At the ML-DFT (r2SCAN) level, BaCaMgGa in F-43m, #216 shows an avg. Im ε_inter for λ from 800 to 2500 nm of 26.